ML estimates for materials that may not exist (not simulated directly)

We ran ML-r²SCAN+U on swedenborgite BaCaCo4O7 and found that its bulk modulus is 96 GPa.
When In0.4375Ga0.5625As0.625P0.375/Al on GaAs(001) is calculated with ML-HSE06 + SOC (remark: this method failed a lab check), the valence band offset (first layer relative to the second layer) is 0.4 eV.
We ran ML-r²SCAN+rVV10 on the (111) surface of Sc3FeO (Pm-3m) and found that its electron work function is 3.9 eV.
When amorphous Ni47Ti29P24 is calculated with ML-DFT (r2SCAN) (remark: a learned potential made the glass), the formation energy per atom (E_form) is -0.7 eV/atom.
When AcInS3 (No. 11) is calculated with ML-r²SCAN and r²SCAN+rVV10, the electronic dielectric constant is 5.9.
We ran ML-DFT (r2SCAN) on Zr2W3Ru (10-11) (No. 166) and found that its specific surface energy is 3.0 J/m^2.
When Ta4Re3 (No. 191) is calculated with ML-DFT (PBEsol), the formation energy from the elements is -0.2 eV/atom.
We ran ML-r²SCAN with hybrid band edges on the interface between a-Nb0.9Zr0.1O2.45 and GaN (remark: a learned potential made the glass; this method failed a lab check) and found that its electron barrier height is 0.8 eV.
When the interface between a-Al0.8Er0.2O1.5 and 4H-SiC is calculated with ML-r²SCAN with hybrid band edges (remark: a learned potential made the glass; this method failed a lab check; 4f levels left out), the electron barrier height is 0.9 eV.
We ran ML-DFT (r2SCAN) on ZrCuInGa (No. 47) and found that its formation energy from the elements is -0.4 eV/atom.
When the interface between V2Ga5 and diamond(100) is calculated with ML-r²SCAN with HSE06 band edges (remark: this method failed a lab check), the E_c − E_F at the interface is 4.2 eV.
We ran ML-DFT (r2SCAN) on Al5NbRh2 (I4/mmm) and found that its shear modulus is 97 GPa.